Estimates, from a fitted model

Columns: ML-estimated formation enthalpy [eV atom⁻¹]; ML-estimated bulk modulus [GPa]; ML-estimated highest phonon frequency [cm⁻¹]; ML-estimated melting point [K]
Ga0.25B0.75N | -1.1 268 1141 1700
FePrP3O10 | -2.7 75 1217 1300
Cu2SnO4 | -1.3 123 683 1500
KCr3Cl4O7 | -1.5 14.1 987 460
Al3O5 | -3.5 255 754 2300
YbBe3 | -0.09 85 638 1600
CsLaF4 | -4.0 44.0 363 1200
Zr3P | -1.0 128 361 2100
In2AgS3Cl | -0.75 45.0 362 1000
gadolinium nitride GdN3 | -0.56 85 1785 1300
InTl2F5 | -2.2 26.4 462 760
sodium telluride NaTe3 | -0.39 17.9 168 650
Ba6Br2O11 | -2.1 64 662 1400
V-Co compound V7Co | -0.11 181 308 1700
triclinic Ti2Rb3H10Cl2O11F (P-1) | -1.7 25.6 3048 680
Sr2SiIn2S7 | -1.4 42.3 540 1400